ML-r2SCAN gives Cs4K2Tl15Ni3C6Se12 (P3) a shear modulus μ of 8.5 GPa.

ML-r2SCAN+rVV10 gives a ThO2(111) [Fm-3m]/SrAl4O7(100) [C2/c] junction (remark: this method failed a lab check) an interface separation energy of 1.04 J/m².